Estimates for ideal, clean interfaces

Formula	Method	Remark	W_sep [J m⁻²]
film of TaIr3(100) (Pm-3m) on PrCd(100) (Pm-3m)	estimated r²SCAN+rVV10	-	4.55
Pm-3m TaIr3(111) on P4mm BaTiO3(100)	estimated r²SCAN+rVV10	this method failed a lab check: work of separation	2.09
P63mc Ru7B3(0001) on P6/mmm LaGa2(0001)	estimated r²SCAN+rVV10	-	3.92
film of YGe3(010) (Cmcm) on ZnS(10-10) (P6_3mc)	estimated r²SCAN+rVV10	this method failed a lab check: work of separation	1.58
film of Ni3Si(100) (Pm-3m) on TbTe(100) (Fm-3m)	estimated r²SCAN+rVV10	-	2.57
film of FePt(001) (P4/mmm) on Cu3VS4(100) (P-43m)	estimated r²SCAN+rVV10	this method failed a lab check: work of separation	2.55
film of NbAs(001) (I4_1md) on Zn(0001) (P6_3/mmc)	estimated r²SCAN+rVV10	-	3.11
film of Ba2Nb5O9(001) (P4/mmm) on VFeSb(110) (F-43m)	estimated r²SCAN+rVV10	this method failed a lab check: work of separation	1.41
film of Ce2N2Se(01-11) (P-3m1) on MgSiN2(100) (Pna2_1)	estimated r²SCAN+rVV10	-	1.44
film of ZrSi(001) (Cmcm) on LaSb5O12(10-14) (R-3m)	estimated r²SCAN+rVV10	this method failed a lab check: work of separation	2.52
film of LiF(100) (Fm-3m) on MgSe2(100) (Pa-3)	estimated r²SCAN+rVV10	-	0.29
film of Zr5Te4(100) (I4/m) on MoSi2(110) (I4/mmm)	estimated r²SCAN+rVV10	-	1.13
film of LaRh(010) (Cmcm) on Ti2O(0001) (P-3m1)	estimated r²SCAN+rVV10	-	3
P63/mcm Nb5N6(0001) on Fddd TiGe2(010)	estimated r²SCAN+rVV10	-	2.38
film of LaZn(110) (Pm-3m) on WSi2(101) (I4/mmm)	estimated r²SCAN+rVV10	-	2.87
film of ScSe(100) (Fm-3m) on In(101) (I4/mmm)	estimated r²SCAN+rVV10	-	0.87